Surrogate-model predictions

{"formula": "interface between CuZn (110) and olivine-type beryllium aluminate (100)", "xc": "estimated r2SCAN+rVV10", "remark": "this method failed a lab check: a work of adhesion's change between two substrates", "work of separation [J/m^2]": 1.31}
{"formula": "hafnium trisulfide (001) on top of boron (11-20)", "xc": "estimated r2SCAN+rVV10", "work of separation [J/m^2]": 1.93}
{"formula": "Ni3Sn4 (100) on top of dirhodium phosphide (100)", "xc": "estimated r2SCAN+rVV10", "work of separation [J/m^2]": 3.81}
{"formula": "molybdenum phosphide (10-10) on top of zirconium disilicide (021)", "xc": "estimated r2SCAN+rVV10", "work of separation [J/m^2]": 2.07}
{"formula": "niobium (110) on top of potassium (110)", "xc": "estimated r2SCAN+rVV10", "work of separation [J/m^2]": 0.83}
{"formula": "cesium (111) on top of aluminum antimonide (111)A", "xc": "estimated r2SCAN+rVV10", "remark": "this method failed a lab check: work of separation", "work of separation [J/m^2]": 0.69}
{"formula": "MgCu2 (111) on top of MgO2H2 (0001)", "xc": "estimated r2SCAN+rVV10", "remark": "this method failed a lab check: work of separation", "work of separation [J/m^2]": 0.91}
{"formula": "vanadium (100) on top of CuAu (001)", "xc": "estimated r2SCAN+rVV10", "work of separation [J/m^2]": 4.75}
{"formula": "HoRh (110) on top of copper cadmium tin sulfide (001)", "xc": "estimated r2SCAN+rVV10", "remark": "this method failed a lab check: work of separation", "work of separation [J/m^2]": 2.12}
{"formula": "Pm-3m Ti3AlC(100) on R32 Ni3Se2(10-11)", "xc": "estimated r2SCAN+rVV10", "work of separation [J/m^2]": 3.15}
{"formula": "CoAl(110) on ThO2(110) (fluorite structure)", "xc": "estimated r2SCAN+rVV10", "remark": "this method failed a lab check: a work of adhesion's change between two substrates", "work of separation [J/m^2]": 1.05}
{"formula": "lanthanum borate (011) on top of magnesium orthosilicate (100)", "xc": "estimated r2SCAN+rVV10", "work of separation [J/m^2]": 2.01}
{"formula": "aluminum (110) on top of tin monosulfide (100)", "xc": "estimated r2SCAN+rVV10", "remark": "this method failed a lab check: work of separation", "work of separation [J/m^2]": 0.67}
{"formula": "dititanium oxide (0001) on top of ruthenium aluminide (110)", "xc": "estimated r2SCAN+rVV10", "work of separation [J/m^2]": 5.2}
{"formula": "body-centered cubic tungsten (111) on top of nickel disilicide (110)", "xc": "estimated r2SCAN+rVV10", "work of separation [J/m^2]": 3.99}
{"formula": "Fm-3m LaMg3(100) on Fm-3m Ir(100)", "xc": "estimated r2SCAN+rVV10", "work of separation [J/m^2]": 4.28}
{"formula": "V3Sb (100) on top of titanium monosilicide (001)", "xc": "estimated r2SCAN+rVV10", "work of separation [J/m^2]": 3.07}
{"formula": "hexagonal molybdenum disulfide (0001) on top of hexagonal cadmium sulfide (0001)B", "xc": "estimated r2SCAN+rVV10", "work of separation [J/m^2]": 0.36}
{"formula": "P63/mmc Cd(0001) on P213 PtAl(100)", "xc": "estimated r2SCAN+rVV10", "work of separation [J/m^2]": 1.73}
{"formula": "Pm-3m TiRe(111) on I4/mmm Hf3Te2(001)", "xc": "estimated r2SCAN+rVV10", "work of separation [J/m^2]": 1.93}
{"formula": "Li(110) on Sr-ended SrZrO3(101) (orthorhombic perovskite structure)", "xc": "estimated r2SCAN+rVV10", "remark": "this method failed a lab check: a work of adhesion's change between two substrates", "work of separation [J/m^2]": 0.9}
{"formula": "lanthanum monoselenide (100) on top of MgCu2 (111)", "xc": "estimated r2SCAN+rVV10", "work of separation [J/m^2]": 1.7}
{"formula": "ruthenium aluminide (100) on top of yttrium fluoride (010)", "xc": "estimated r2SCAN+rVV10", "remark": "this method failed a lab check: work of separation", "work of separation [J/m^2]": 0.66}
{"formula": "interface between copper (111) and sinoite-type disilicon dinitride oxide (110)", "xc": "estimated r2SCAN+rVV10", "remark": "this method failed its lab check", "work of separation [J/m^2]": 1.67}